Surrogate-model predictions

Task: estimate the surrogate DFT-HSE06 result for a Na interstitial adjacent to Hf on the Al site in w-aluminum nitride.
Answer: binding energy (positive if they attract) (between neutral defects) 1.45 eV

Task: estimate the estimated DFT-HSE06 result for Ge on Ti's site next to Re on Ti's site in rutile TiO2 in P42/mnm.
Answer: binding energy (positive if they attract) (Ge_Ti(0) + Re_Ti(+3) → Ge_Ti–Re_Ti(+3)) 0.1 eV

Task: estimate the ML-estimated DFT-HSE06 result for Sn on In's site next to Y on In's site in zinc-blende InP in F-43m.
Answer: binding energy (positive if they attract) (Sn_In(+1) + Y_In(0) → Sn_In–Y_In(+1)) 0 eV

Q: What does estimated DFT-HSE06 give for Te on the O site adjacent to Sn on the Zn site in wurtzite zinc oxide?
A: The binding energy (positive if they attract) (Fermi level at the valence band's top) is -0.64 eV.

Task: estimate the surrogate DFT-HSE06 result for a Na interstitial adjacent to a Mn interstitial in cubic scandium oxide.
Answer: binding energy (positive if they attract) (between neutral defects) 1.04 eV

Q: What does ML-estimated DFT-HSE06 give for C on the Si site adjacent to As on the Ge site in zinc-blende SiGe in F-43m (an ordered alloy)?
A: The binding energy (positive if they attract) (As_Ge(+1) + C_Si(0) + e⁻ → As_Ge–C_Si(0)) is 0.06 eV.

Task: estimate the ML-predicted DFT-HSE06 result for a K interstitial adjacent to a F interstitial in diamond-cubic germanium in Fd-3m.
Answer: binding energy (positive if they attract) (Fermi level at the valence band's top) 0.34 eV

Q: What does ML-estimated DFT-HSE06 give for Ti on Si's site next to Y on Si's site in beta-Si3N4 in P63/m?
A: The binding energy (positive if they attract) (Ti_Si(0) + Y_Si(0) → Ti_Si–Y_Si(0)) is 0.25 eV.

Q: What does ML-estimated DFT-HSE06 give for a K interstitial adjacent to Ga on the In site in bixbyite indium oxide in Ia-3?
A: The binding energy (positive if they attract) (Ga_In(0) + K_i(+1) → Ga_In–K_i(+1)) is 0.26 eV.

Q: What does ML-DFT-HSE06 give for Sr on the Ga site adjacent to Li on the Ga site in zinc-blende gallium arsenide?
A: The binding energy (positive if they attract) (Li_Ga(-1) + Sr_Ga(-1) → Li_Ga–Sr_Ga(-2)) is 0.2 eV.

Task: estimate the surrogate DFT-HSE06 result for Ti on the Ga site adjacent to Sc on the In site in IGZO in P2/m (an ordered alloy).
Answer: binding energy (positive if they attract) (between neutral defects) 0.08 eV

Task: estimate the surrogate DFT-HSE06 result for a vacant Si site adjacent to La on the Si site in 4H-silicon carbide.
Answer: binding energy (positive if they attract) (La_Si(-1) + v_Si(0) → La_Si–v_Si(-1)) 1.8 eV

Q: What does surrogate DFT-HSE06 give for S on the O site adjacent to Cl on the O site in α-alumina?
A: The binding energy (positive if they attract) (between neutral defects) is 0.43 eV.

Q: What does ML-estimated DFT-HSE06 give for Ga on the Si site adjacent to Al on the Si site in disilicon dinitride oxide in Cmc21?
A: The binding energy (positive if they attract) (between neutral defects) is 0.4 eV.

Task: estimate the surrogate DFT-HSE06 result for Ni on the Ga site adjacent to Cd on the Ga site in wurtzite gallium nitride.
Answer: binding energy (positive if they attract) (Fermi level at the valence band's top) 0.46 eV

Task: estimate the ML-DFT-HSE06 result for P on As's site next to Ti on Al's site in zinc-blende AlAs in F-43m.
Answer: binding energy (positive if they attract) (between neutral defects) 0.2 eV

Task: estimate the ML-predicted DFT-HSE06 result for La on the Ga site adjacent to In on the Ga site in beta-gallium oxide.
Answer: binding energy (positive if they attract) (In_Ga(0) + La_Ga(0) → In_Ga–La_Ga(0)) -0.01 eV

Q: What does ML-estimated DFT-HSE06 give for In on the Zn site adjacent to Ca on the Zn site in zinc-blende ZnS in F-43m?
A: The binding energy (positive if they attract) (between neutral defects) is 0.02 eV.

Q: What does estimated DFT-HSE06 give for a F interstitial adjacent to Na on the Mg site in magnesium oxide in Fm-3m?
A: The binding energy (positive if they attract) (Fermi level at the valence band's top) is 0.91 eV.

Q: What does estimated DFT-HSE06 give for Na on the Hf site adjacent to N on the O site in m-hafnium oxide?
A: The binding energy (positive if they attract) (Fermi level at the conduction band's bottom) is -1.07 eV.

Task: estimate the ML-estimated DFT-HSE06 result for Sb on Si's site next to interstitial vanadium (V, which isn't a vacancy) in α-quartz SiO2 in P3221.
Answer: binding energy (positive if they attract) (Sb_Si(0) + vanadium_i(+1) → Sb_Si–vanadium_i(+1)) 2.16 eV

Task: estimate the surrogate DFT-HSE06 result for P on the Hf site adjacent to K on the Hf site in HZO in Pc (an ordered alloy).
Answer: binding energy (positive if they attract) (K_Hf(-3) + P_Hf(+1) → K_Hf–P_Hf(-2)) 1.46 eV

Q: What does ML-estimated DFT-HSE06 give for a K interstitial adjacent to Mg on the Ga site in CuAu-I ordered InGaAs2 (an ordered alloy)?
A: The binding energy (positive if they attract) (Fermi level at the conduction band's bottom) is 0.4 eV.

Task: estimate the ML-DFT-HSE06 result for Na on the Al site adjacent to Li on the La site in rhombohedral lanthanum aluminate.
Answer: binding energy (positive if they attract) (Li_La(0) + Na_Al(+1) → Li_La–Na_Al(+1)) 1.85 eV